| Compound | Symmetry | Functional | Absorption of a small sphere in water (700 to 1350 nm) [μm²/μm³] |
|---|---|---|---|
| Mg2ScPd4Zn3 | Cm | ML-DFT (r2SCAN) | 4.56 |